Crystal	Functional	Remark	Electron barrier [eV]
TiIr/InGaP2(001) interface	ML-r2SCAN with HSE06 band edges	this method failed a lab check	0.66
PtIn2 on AlGaSb2(001)	ML-r2SCAN with HSE06 band edges	this method failed a lab check	0.49
V3Pt on ZnSe(001)	ML-r2SCAN with HSE06 band edges	this method failed a lab check	1.38
Ti2In5/Si(001) interface	ML-r2SCAN with HSE06 band edges	this method failed a lab check	0.39
ScCu2Ga/diamond(001) interface	ML-r2SCAN with HSE06 band edges	this method failed a lab check	4.12
Hf3Si2 on AlGaN2(10-10)	ML-r2SCAN with HSE06 band edges	this method failed a lab check	1.40
PtAl2 on α-Ga2O3(11-20)	ML-r2SCAN with HSE06 band edges	this method failed a lab check	0.24
ZrCr2/Si(110) interface	ML-r2SCAN with HSE06 band edges	this method failed a lab check	0.37
PdCu/H-terminated diamond(111) interface	ML-r2SCAN with HSE06 band edges	this method failed a lab check	4.70
Ti3AlC2/ZnO(0001) interface	ML-r2SCAN with HSE06 band edges	this method failed a lab check	-0.52
CaSi2/GaN(10-10) interface	ML-r2SCAN with HSE06 band edges	this method failed a lab check	0.73
Hf5Ge3/GaN(0001) interface	ML-r2SCAN with HSE06 band edges	this method failed a lab check	0.42
NbAu2 on GaSb(001)	ML-r2SCAN with HSE06 band edges	this method failed a lab check	0.41
ZrIr3/BAs(001) interface	ML-r2SCAN with HSE06 band edges	this method failed a lab check	1.23
PdSn4/Si(110) interface, with Al segregation	ML-r2SCAN with HSE06 band edges	this method failed a lab check	0.69
RhBi/BP(110) interface	ML-r2SCAN with HSE06 band edges	this method failed a lab check	1.32